Surrogate-model predictions

[estimated r²SCAN+rVV10] IrO₂(101) (P4₂/mnm)/YIr₂(111) (Fd-3m): W_sep = 4.59 J/m^2